Estimated by a model fitted to DFT

{"compound": "Ia-3 Ho2O3(100) on I41/a CaWO4(001)", "method": "ML-predicted r2SCAN+rVV10", "work of separation (WoS) [J m⁻²]": 1.2}
{"compound": "tetragonal SrNb4O6(001) on top of cubic Ag2O(100)", "method": "ML-predicted r2SCAN+rVV10", "remark": "this method failed a lab check: work of separation", "work of separation (WoS) [J m⁻²]": 2.1}
{"compound": "Cmcm Pd3Te2(021) on Pm-3m VRh3(110)", "method": "ML-predicted r2SCAN+rVV10", "work of separation (WoS) [J m⁻²]": 3.5}
{"compound": "wurtzite CuI(10-10) on top of trigonal CaCd2Sb2(10-11)", "method": "ML-predicted r2SCAN+rVV10", "work of separation (WoS) [J m⁻²]": 0.4}
{"compound": "tetragonal Ta2Se(001) on top of hexagonal PtSb(10-10)", "method": "ML-predicted r2SCAN+rVV10", "work of separation (WoS) [J m⁻²]": 0.5}
{"compound": "Pa-3 PdSb2(110) on Fm-3m Al(110)", "method": "ML-predicted r2SCAN+rVV10", "work of separation (WoS) [J m⁻²]": 1.9}
{"compound": "cubic Mo3Ga(110) on top of cubic YZn(100)", "method": "ML-predicted r2SCAN+rVV10", "work of separation (WoS) [J m⁻²]": 3.8}
{"compound": "tetragonal Ti5Si4(001) on top of hexagonal TiSe(10-10)", "method": "ML-predicted r2SCAN+rVV10", "work of separation (WoS) [J m⁻²]": 2.4}
{"compound": "Cd(0001) deposited on NaF(001)", "method": "ML-predicted r2SCAN+rVV10", "remark": "this method failed a lab check: a work of adhesion's change between two substrates", "interfacial cleavage energy [J m⁻²]": 0.3}
{"compound": "cubic LaPb3(110) on top of orthorhombic TaNi3(001)", "method": "ML-predicted r2SCAN+rVV10", "work of separation (WoS) [J m⁻²]": 2.5}
{"compound": "Ni(111) deposited on CeO2(110)", "method": "ML-predicted r2SCAN+rVV10", "remark": "this method failed a lab check: a work of adhesion's change between two substrates", "interfacial cleavage energy [J m⁻²]": 1.6}
{"compound": "CsCl-type ThTe(111) on top of C15 PrMg2(111)", "method": "ML-predicted r2SCAN+rVV10", "work of separation (WoS) [J m⁻²]": 1.7}